a-AlSiWOx (Al:Si:W = 47:45:8) by ML-r²SCAN+rVV10 (remark: a learned potential made the glass) → ΔEf -3.0 eV/atom
a-Si-Zr-Ba-O-N (cation ratio Si:Zr:Ba = 56:23:21, N/(N+O) = 0.45) by ML-r²SCAN+rVV10 (remark: a learned potential made the glass) → ΔEf -2.3 eV/atom
amorphous Fe91H9 at 3.112 g/cm³ by ML-r²SCAN+rVV10 (remark: a learned potential made the glass) → ΔEf 0.4 eV/atom
amorphous SiSb4Te5 by ML-r²SCAN+rVV10 (remark: a learned potential made the glass) → ΔEf 0.0 eV/atom
a-SiZrTiBiOx (Si:Zr:Ti:Bi = 41:23:22:14) by ML-r²SCAN+rVV10 (remark: a learned potential made the glass) → ΔEf -3.0 eV/atom
amorphous Zr–Ga–Pt alloy (43 at.% Zr, 38 at.% Ga and 19 at.% Pt) by ML-r2SCAN meta-GGA (remark: a learned potential made the glass) → ΔEf -0.6 eV/atom
amorphous Co65Ta8P18Si9 by ML-r2SCAN meta-GGA (remark: a learned potential made the glass) → ΔEf -0.2 eV/atom
amorphous W–Ta–Ge alloy (55 at.% W, 10 at.% Ta and 35 at.% Ge) by ML-r2SCAN meta-GGA (remark: a learned potential made the glass) → ΔEf 0.3 eV/atom
a-Hf-Y-Al-O-N (cation ratio Hf:Y:Al = 54:33:13, N/(N+O) = 0.47) by ML-r²SCAN+rVV10 (remark: a learned potential made the glass) → ΔEf -2.7 eV/atom
a-Ni–Si–B (48 at.% Ni, 8 at.% Si and 44 at.% B) by ML-r2SCAN meta-GGA (remark: a learned potential made the glass) → ΔEf -0.1 eV/atom
a-In–S (24 at.% In and 76 at.% S) by ML-r²SCAN+rVV10 (remark: a learned potential made the glass) → ΔEf -0.3 eV/atom
amorphous NiTaCo alloy (atomic ratio Ni:Ta:Co = 40:40:20) by ML-r2SCAN meta-GGA (remark: a learned potential made the glass) → ΔEf -0.1 eV/atom
amorphous Cu80Fe13Y7 by ML-r2SCAN meta-GGA (remark: a learned potential made the glass) → ΔEf 0.1 eV/atom
amorphous Si61B22Al14Ti3 oxide by ML-r²SCAN+rVV10 (remark: a learned potential made the glass) → ΔEf -2.9 eV/atom
a-NbAlOx (Nb:Al = 75:25) by ML-r²SCAN+rVV10 (remark: a learned potential made the glass) → ΔEf -2.9 eV/atom
a-BaPHfOx (Ba:P:Hf = 74:15:11) by ML-r²SCAN+rVV10 (remark: a learned potential made the glass) → ΔEf -3.1 eV/atom